Estimates, from a fitted model

# ML-estimated highest zone-centre phonon frequency [cm⁻¹]; ML-estimated average volume per atom [Å³ per atom]; ML-estimated Debye temperature Θ_D [kelvins]; ML-estimated bulk modulus [GPa]
GdNb3Cu3O12 = 830 11.64 463 150
K2Pt0.6Pd0.4Cl4 (P4/mmm) = 340 28.4 176 15.2
Ru4Bi2O9 = 720 12.26 359 142
CoFe3O6 = 670 9.98 567 211
Hg3NbO8 = 950 15.27 201 52
ScBi = 180 26.7 220 60
KCuN2 = 1600 18.21 272 26.6
Mn3As2H26S6N8O6 = 2700 10.91 302 21.0
H2Na4O7PdSn = 1300 11.08 415 65
YFeAsO = 490 15.77 340 99
Fe2VHO5 = 1700 10.40 449 117
Sr2Sb5O10I (P21/c, No. 14) = 730 18.77 238 37.9
ZnNiPt3O8 = 650 11.26 355 161
ZnTeS3 = 380 23.6 232 29.7
NaH3(TeO3)2 = 1800 12.50 278 29.2
Ba2Fe22O33 = 710 11.00 523 173
K2ZnSiO4 = 940 14.67 400 66
BaTiS2O = 610 20.2 301 66
Ca6Yb2Zn2Cu4O15 = 670 12.46 418 119
RbNb(SiO3)3 = 1200 14.65 479 68
Li3GaO3 (C2/m) = 710 9.60 631 88
Ca11Si2N10 (P42/mnm) = 930 15.72 484 91
CsI0.25Br0.75 (Pm-3m, No. 221) = 81 41.9 140 14.8
Li1.95Ag0.05SeS3 = 450 19.47 282 28.1
Pd2C3 = 1500 11.67 364 144
Eu3Si3MoCl3O12 = 1100 15.10 353 79
TlGeO2 = 710 17.43 206 38.3
Ce0.1Gd0.9 (P63/mmc, No. 194) = 130 33.2 168 36.0
Ir0.46Cr0.54O2 = 770 10.04 536 264
RuP4Ge4 = 410 17.85 454 105
RuS1.87Ge0.05 = 450 14.91 522 183
Hf5Si3 = 390 18.22 354 146